Rough figures, taken from calculations and perturbed at random

α-quartz silicon(IV) oxide (P3221, #154), arsenic–vacancy complex (As_Si–v_O) / approximate HSE06 hybrid DFT (remark: at or just beyond a band edge in HSE06) / (-1/-2) CTL above the VBM: 7.79 eV
theta-aluminium oxide, gallium–vacancy complex (Ga_Al–v_O) / approximate HSE06 hybrid DFT (remark: Ga_Al–v_O(+2) has rearranged away from the named sites) / (+2/0) CTL above the VBM: 2.93 eV
HfZrO4 (hafnium zirconate) (Pc, #7), strontium–tantalum complex (Sr_Hf–Ta_Hf), ordered mixed crystal / approximate HSE06 hybrid DFT / (-2/-3) CTL above the VBM: 5.51 eV
rhombohedral LaAlO3 (R-3c), Hf on Al's site next to Sr on La's site / approximate HSE06 hybrid DFT / (+2/+1) CTL above the VBM: -0.28 eV
β-Si3N4 (P63/m), C on N's site next to O on N's site / approximate HSE06 hybrid DFT (remark: C_N–O_N(-1) has rearranged away from the named sites; the host may rearrange around C_N–O_N(-1); C_N–O_N(-2) has rearranged away from the named sites; the host may rearrange around C_N–O_N(-2)) / (-1/-2) CTL above the VBM: 4.33 eV
InGaZnO4 (indium gallium zinc oxide) (P2/m, #10), nitrogen–silicon complex (N_O–Si_Ga), ordered mixed crystal / approximate HSE06 hybrid DFT / (+2/+1) CTL above the VBM: 1.03 eV
GaAs (gallium monoarsenide), zinc–zinc complex (Zn_Ga–Zn_Ga) / approximate HSE06 hybrid DFT / (-1/-2) CTL above the VBM: 0.75 eV
m-hafnium dioxide, tin–zirconium complex (Sn_Hf–Zr_Hf) / approximate HSE06 hybrid DFT / (0/-2) CTL above the VBM: 4.96 eV
Si (elemental silicon), silicon vacancy / approximate HSE06 hybrid DFT / (+2/+1) CTL above the VBM: 0.16 eV
A-lanthanum(III) oxide, fluorine–nitrogen complex (F_O–N_O) / approximate HSE06 hybrid DFT (remark: F_O–N_O(+3) has rearranged away from the named sites; the host may rearrange around F_O–N_O(+3); F_O–N_O(+2) has rearranged away from the named sites; the host may rearrange around F_O–N_O(+2)) / (+3/+2) CTL above the VBM: 2.05 eV
α-quartz germanium oxide (P3121, #152), fluorine–phosphorus complex (F_O–P_Ge) / approximate HSE06 hybrid DFT (remark: F_O–P_Ge(0) has rearranged away from the named sites) / (+2/0) CTL above the VBM: 4.03 eV
4H-carborundum, phosphorus–oxygen complex (P_C–O_i) / approximate HSE06 hybrid DFT (remark: P_C–O_i(+1) is lower with its parts further apart) / (+1/-1) CTL above the VBM: 2.16 eV